* non-crystalline Hf0.58Zr0.28Al0.14O1.577N0.236: ML-r2SCAN+rVV10 (remark: a learned potential made the glass) formation energy -3.37 eV/atom
* non-crystalline As32S68: ML-r2SCAN+rVV10 (remark: a learned potential made the glass) formation energy -0.02 eV/atom
* amorphous In12Se46Te42: ML-r2SCAN+rVV10 (remark: a learned potential made the glass) formation energy -0.09 eV/atom
* non-crystalline 30.2In2O3–24.8Ga2O3–32.6SnO2–12.4ZnO (mol%): ML-r2SCAN+rVV10 (remark: a learned potential made the glass) formation energy -1.83 eV/atom
* amorphous Sn84Zr12Si4 oxide: ML-r2SCAN+rVV10 (remark: a learned potential made the glass) formation energy -2.00 eV/atom
* amorphous Ga65Al35 oxide: ML-r2SCAN+rVV10 (remark: a learned potential made the glass) formation energy -2.42 eV/atom
* non-crystalline Si0.86Zr0.14O1.714N0.19: ML-r2SCAN+rVV10 (remark: a learned potential made the glass) formation energy -2.81 eV/atom
* a-Fe35Co29Mo24B12: ML-DFT (r2SCAN) (remark: a learned potential made the glass) formation energy 0.14 eV/atom
* amorphous Co77Fe14Ti9: ML-DFT (r2SCAN) (remark: a learned potential made the glass) formation energy 0.02 eV/atom
* non-crystalline 63.9Al2O3–24.6BaO–11.5HfO2 (mol%): ML-r2SCAN+rVV10 (remark: a learned potential made the glass) formation energy -3.30 eV/atom
* non-crystalline 50BaO–33.7SiO2–16.3Ta2O5 (mol%): ML-r2SCAN+rVV10 (remark: a learned potential made the glass) formation energy -3.21 eV/atom
* amorphous silicon aluminum calcium oxynitride (Al/(Si+Al+Ca) = 0.46, Ca/(Si+Al+Ca) = 0.07, N/(N+O) = 0.76): ML-r2SCAN+rVV10 (remark: a learned potential made the glass) formation energy -1.66 eV/atom
* amorphous Te46Sb39In15 oxide: ML-r2SCAN+rVV10 (remark: a learned potential made the glass) formation energy -1.35 eV/atom
* a-Cu56Al28Ta16: ML-DFT (r2SCAN) (remark: a learned potential made the glass) formation energy -0.06 eV/atom
* non-crystalline N36Sn46H18 (ρ = 2.855 g/cm³): ML-r2SCAN+rVV10 (remark: a learned potential made the glass) formation energy 0.10 eV/atom
* amorphous Hf61Sr27Al12 oxynitride with 14% N: ML-r2SCAN+rVV10 (remark: a learned potential made the glass) formation energy -3.27 eV/atom
* a-Fe35B24Ni29Nb12: ML-DFT (r2SCAN) (remark: a learned potential made the glass) formation energy -0.08 eV/atom
* amorphous Sn7Se84Si9: ML-r2SCAN+rVV10 (remark: a learned potential made the glass) formation energy -0.10 eV/atom
* non-crystalline 76.8HfO2–13Al2O3–10.2TiO2 (mol%): ML-r2SCAN+rVV10 (remark: a learned potential made the glass) formation energy -3.59 eV/atom
* amorphous Zn51In40Si9 oxide: ML-r2SCAN+rVV10 (remark: a learned potential made the glass) formation energy -1.81 eV/atom
* non-crystalline 54TiO2–27GeO2–19HfO2 (mol%): ML-r2SCAN+rVV10 (remark: a learned potential made the glass) formation energy -2.95 eV/atom
* amorphous Fe80Co9Nb11: ML-DFT (r2SCAN) (remark: a learned potential made the glass) formation energy 0.13 eV/atom
* amorphous Ga62As18H16B4 at 2.181 g/cm³: ML-r2SCAN+rVV10 (remark: a learned potential made the glass) formation energy 0.06 eV/atom
* non-crystalline C86H14 (ρ = 1.890 g/cm³): ML-r2SCAN+rVV10 (remark: a learned potential made the glass) formation energy 0.44 eV/atom